Q: What does ML-r2SCAN give for ScNi on top of GaN(10-10)?
A: The interface energy per unit area is -0.69 J m⁻².